ML-r2SCAN+U shifted to the HSE06 gap gives monoclinic Ga6Cu5Pb9O28 (Cc) a n(589 nm) of 2.56. ML-r2SCAN+U predicts that triclinic NiVSi2O7 (P1) has a longitudinal wave velocity of 8.05 km/s. ML-DFT-r2SCAN predicts that triclinic C13H21ClO4 (P-1) has a refractive index n of 1.572. ML-DFT-r2SCAN gives orthorhombic YRuSb (Pnma) a solar absorptance of an opaque sample of 51.5 %. ML-DFT-r2SCAN predicts that monoclinic SrCu3P2 (C2/m) has an ε_2^inter(0.75 eV) of 14.5. ML-r2SCAN+rVV10 gives SrCa2AsBr3 (P4/mmm) a predicted minimum vertical gap between the valence and conduction bands of 1.90 eV. ML-DFT-r2SCAN predicts that cubic YRuPtSb (F-43m) has an ε_2^inter(2 eV) of 17.9. ML-r2SCAN shifted to the HSE06 gap predicts that triclinic SrZr(IO3)6 (P-1) has a V-number of 26.6. ML-r2SCAN shifted to the HSE06 gap predicts that LiAuF6 (R-3m) has a predicted absorption onset relative to the band gap of 0.226 eV. ML-DFT-r2SCAN predicts that tetragonal Sr2ZnGeN (P4/mmm) has a color coordinate L* of 66.1. ML-DFT-r2SCAN gives monoclinic Mg3InBN4 (P21/m) an effective mass of holes in the c direction of 2.69 mₑ. ML-r2SCAN and r2SCAN+rVV10 predicts that rhombohedral Ba3B3P5 (R-3c) has an ε_ionic of 5.4.